Si0.68Al0.32O1.71N0.09 glass by ML-r²SCAN+rVV10 (remark: a learned potential made the glass) -> mass density 2.45 g/cm^3